These calculated values have been blurred a little, so none is exact.

Based on approximate HSE06, the transition level above valence band (0/-1) for F_{O}-Y_{Hf} in monoclinic hafnium oxide (No. 14) is estimated at about 5.77 eV.
The table lists the approximate r2SCAN+rVV10 unrelaxed work of separation for 1L-PtTe2/WSi2(110) as about 1.5 J/m².
For the hole barrier from the first layer into the second for Hg0.5625Mg0.4375S0.75Te0.25/Zn0.6875Mg0.3125Se0.625Te0.375 on InP(001), the approximate HSE06 with spin–orbit coupling value is about -0.23 eV.
For a β-AlGaO3/β-Al1.5In0.25Ga0.25O3 heterostructure on a (001) β-AlGaO3 substrate, approximate dielectric-dependent hybrid with spin–orbit coupling gives the electron barrier from the first layer into the second as 0.09 eV.
Using approximate HSE06, we find that the segregation energy (from the interior of Si0.5Ge0.5) for F as an interstitial at the interface of Si0.5Ge0.5 on Ge(001) (1.55×10¹⁴ per cm²) (remark: the alloy is an ordered stand-in) is about -0.15 eV.
Approximate r2SCAN predicts the binding energy (positive if they attract) (Cl_O(-1) + H_i(0) → Cl_O–H_i(-1)) for Cl_{O}-H_{i} in Cu2O (cuprous oxide) (No. 224) (remark: the host may rearrange around Cl_O(-1)) to be about 1.08 eV.
Based on approximate HSE06 with spin–orbit coupling, the hole barrier from the first layer into the second for GaAs/In0.3125Ga0.6875As0.125P0.875 on GaP0.6875Sb0.3125(001) is estimated at 0.38 eV.
Going by approximate r2SCAN, the segregation energy per defect for a Σ3 twist (110) grain boundary in Cu, second form, with S in hole 3 and its tight atom taken out should be about -0.67 eV.
Q: What is the approximate r2SCAN energy relative to the main interface site (in place of In, in the first atomic layer of InP) for Al substituting for Ga or In at the In0.5Ga0.5As/InP(001) interface (1.43×10¹⁴ cm⁻²)? A: about 0.10 eV.
Next is N_{O}-Si_{Hf} in HfZrO4 (HZO) (No. 7, long-range-ordered alloy), where approximate r2SCAN puts the metastable transition level above valence band (+1/0) at about 1.75 eV.
Q: What is the approximate HSE06 binding energy (positive if they attract) (between neutral defects) for La_{Zr}-H_{i} in HfZrO4 (HZO) (No. 7, long-range-ordered alloy)? A: 4.42 eV.
Note on a solid solution of rhenium in tantalum at a temperature of 700 K: segregation energy at the deepest site with approximate r2SCAN is -0.14 eV.
For the migration barrier (along [0 0 1]) for Ni_{i} diffusion in Si2N2O (disilicon dinitride oxide) (No. 36, orthorhombic, singly positive, unpaired electrons: 1), the approximate r2SCAN value is about 0.14 eV.
Method: approximate r2SCAN; property: segregation energy (from the interior of GaN); structure: Al in place of Ga or In at the interface of In0.25Ga0.75N on GaN(0001) (2.85×10¹⁴ per cm²); value: -0.12 eV.
Note that the approximate HSE06 binding energy (positive if they attract) (between neutral defects) for O_{N}-Ti_{Al} in AlN (aluminum nitride) is 1.5 eV.
For the binding energy (positive if they attract) (S_O(+2) + Zr_Ga(+1) → S_O–Zr_Ga(+3)) of S on O's site next to Zr on Ga's site in β-Ga2O3 (C2/m), approximate r2SCAN yields about -0.8 eV.
We report the approximate HSE06 binding energy (positive if they attract) (between neutral defects) for Si_{Al}-Va_{Al} in α-alumina (remark: Si_Al–v_Al can rearrange into a lower defect; v_Al can rearrange into a lower defect) as about 7.1 eV.
